Predictions of a model fitted to DFT for materials that may not exist.

[ML-HSE06] Cs2MnFe(HN)6 (space group Fm-3m, no. 225): electronic permittivity = 4.4
[ML-HSE06] Li5CaPtF12 (space group P-1, no. 2): electronic permittivity = 2.5